To the reader: each result here is what a machine-learned model estimates the named functional would give, not a calculation or measurement. Some random noise has been added.

Using surrogate DFT-r2SCAN, we find that the impurity-modified work of separation for Ti(0001) on ZnF2(100) with 4.1 atoms of P per square nanometre between them (remark: not checked against measurements) is 1.8 J/m2.
For reference, the surrogate r2SCAN+rVV10 relaxed separation work for the Co(0001)/Sn-terminated SrSnO3(010) interface with 13.3 atoms of Zr per square nanometre (remark: this method failed a lab check: a work of adhesion's change between two substrates) is 4.6 J/m2.
Our surrogate DFT-r2SCAN estimate of the impurity-modified work of separation for Sn(100) in contact with V-terminated V2AlC(0001) across an interface containing a sheet density of 5.2e14 N atoms per cm² (remark: not checked against measurements) is about 1.4 J/m2.
As for the Ag(001)/VC(001) junction incorporating 2.6e14 atoms/cm² of O (remark: not checked against measurements), the separation energy per unit area (after relaxation, impurity kept on the side that minimizes the energy) with surrogate DFT-r2SCAN comes out at 0.8 J/m2.
[surrogate r2SCAN+rVV10] The interfacial work of separation for the Ru(0001)/LiAlO2(100) interface with an amount of Cl equivalent to 0.13 ML (remark: this method failed a lab check: a work of adhesion's change between two substrates) is 0.4 J/m2.
For the Al(001)/Ti-terminated TiB2(0001) boundary decorated with S at an areal density of 4.2 nm^-2 (remark: this method has passed no lab check, and failed one on pairs that react), the surrogate r2SCAN+rVV10 relaxed film-substrate work of separation is about 1.7 J/m2.
When the Sb(0001)/W2B(101) boundary decorated with an amount of Zr equivalent to 2/3 ML (remark: this method has passed no lab check, and failed one on pairs that react) is treated with surrogate r2SCAN+rVV10, the work of separation (relaxed, with the impurity staying on whichever surface gives the lower energy) is about 2.9 J/m2.
The table lists the surrogate r2SCAN+rVV10 work of separation for Cu(001) on rock salt-type TaN(001) with Mn at a dose of 2.1e14 cm^-2 where the two meet (remark: this method has passed no lab check, and failed one on pairs that react) as 3.4 J/m2.
The work of separation (relaxed separated slabs minus the joined interface, per unit area, with the impurity on its preferred side) that surrogate DFT-r2SCAN assigns to a film of Ir(111) on ReB2(10-10) with an amount of H equivalent to 0.57 ML at the interface (remark: not checked against measurements) is 2.6 J/m2.
The surrogate DFT-r2SCAN result for the relaxed work of separation of an interface holding 0.72 ML of Zr between Ni(001) and MgGa2O4(001) (remark: not checked against measurements) is about 1.70 J/m2.
We report the surrogate r2SCAN+rVV10 relaxed work of adhesion for Ir(111) bonded to YF3(111) with Cl impurities at 1.3e15 cm⁻² in between (remark: this method failed a lab check: a work of adhesion's change between two substrates) as 0.71 J/m2.
Question: For an interface holding a sheet density of 6.4e14 S atoms per cm² between Sb(0001) and WO2(111) (remark: not checked against measurements), what is the work of separation (relaxed separated slabs minus the joined interface, per unit area, with the impurity on its preferred side) in surrogate DFT-r2SCAN? Answer: 0.00 J/m2.
[surrogate r2SCAN+rVV10] The relaxed film-substrate work of separation for La(001)/La2O3(0001) with 2.2e14 B atoms per square centimetre between film and substrate (remark: this method failed a lab check: a work of adhesion's change between two substrates) is 1.2 J/m2.
For an overlayer of Co(0001) on TiO2-terminated SrTiO3(001) with H at 0.33 monolayer coverage at the buried interface (remark: not checked against measurements), we find the surrogate DFT-r2SCAN separation energy per unit area (after relaxation, impurity kept on the side that minimizes the energy) to be 0.6 J/m2.
When the Ga(010)/corundum-type Al2O3(01-12) stack with 1.2e15 atoms/cm² of O between the layers (remark: not checked against measurements) is treated with surrogate DFT-r2SCAN, the relaxed adhesion energy (work per area to split the interface, minimized over which surface keeps the impurity) is 1.8 J/m2.
Q: What is the surrogate r2SCAN+rVV10 relaxed separation work (lower of the values for leaving the impurity on the film or on the substrate) for Ag(001) on MgF2(100) with 1.3e15 O atoms per square centimetre trapped beneath the film (remark: this method failed a lab check: a work of adhesion's change between two substrates)? A: 0.5 J/m2.
